Ca3Pd6In5 (Immm)
functional: ML-r²SCAN
plasmonic quality −ε1/ε2 at 633 nm: 0.82

monoclinic La<sub>8</sub>IrGe<sub>2</sub> (lanthanum iridium germanide) (C2/m)
functional: ML-r²SCAN
plasmonic quality −ε1/ε2 at 633 nm: 0.14

monoclinic intermetallic Ca<sub>2</sub>Ni<sub>2</sub>In<sub>3</sub> (C2/m)
functional: ML-r²SCAN
plasmonic quality −ε1/ε2 at 633 nm: 0.15

rhombohedral Ge<sub>4</sub>PdPt<sub>2</sub> (R-3m)
functional: ML-r²SCAN
plasmonic quality −ε1/ε2 at 633 nm: 0.45

monoclinic Ba<sub>3</sub>Si<sub>4</sub>Ga<sub>2</sub> (C2/m)
functional: ML-r²SCAN
plasmonic quality −ε1/ε2 at 633 nm: 0.02

tetragonal ScNb<sub>4</sub>Te<sub>4</sub> (scandium niobium telluride) (I4/m)
functional: ML-r²SCAN+rVV10
plasmonic quality −ε1/ε2 at 633 nm: 0.00

orthorhombic Y<sub>5</sub>MgMnAl<sub>4</sub>Ga<sub>4</sub> (Cmc2<sub>1</sub>)
functional: ML-r²SCAN
plasmonic quality −ε1/ε2 at 633 nm: 0.03

tetragonal intermetallic MgV<sub>4</sub>Pt<sub>5</sub> (P4/mmm)
functional: ML-r²SCAN
plasmonic quality −ε1/ε2 at 633 nm: 0.11

orthorhombic intermetallic Al<sub>24</sub>Zn<sub>4</sub>GaAu<sub>3</sub> (Pca2<sub>1</sub>)
functional: ML-r²SCAN
plasmonic quality −ε1/ε2 at 633 nm: 0.93

SrCaMgZn (F-43m)
functional: ML-r²SCAN
plasmonic quality −ε1/ε2 at 633 nm: 0.36

orthorhombic GaCo<sub>3</sub>BAu (Cmmm)
functional: ML-r²SCAN
plasmonic quality −ε1/ε2 at 633 nm: 0.12

monoclinic ErAl<sub>2</sub>Zn<sub>4</sub>FeAu<sub>4</sub> (Cm)
functional: ML-r²SCAN
plasmonic quality −ε1/ε2 at 633 nm: 0.37